Estimated by a model fitted to DFT

ML-estimated HSE06 hybrid DFT predicts that an interstitial Be atom next to S incorporated on the O sublattice (Be_i–S_O) in hexagonal La2O3 (remark: shallow levels aren't counted) has a (0/2+) level relative to the valence band maximum of 3.94 eV.
ML-predicted HSE06 hybrid DFT gives As on C's site next to O on Si's site in 4H-SiC in P63mc (remark: shallow levels aren't counted) a (+/2+) level relative to the valence band maximum of 0.26 eV.
estimated HSE06 hybrid DFT predicts that an interstitial N atom next to Zr incorporated on the Ga sublattice (N_i–Zr_Ga) in β-Ga2O3 (remark: shallow levels aren't counted) has a (+/2+) level relative to the valence band maximum of 1.82 eV.
surrogate r2SCAN meta-GGA gives V_Zn-mediated Re_Zn diffusion in zincblende SeZn (-2 charge state) a migration barrier of 1.72 eV.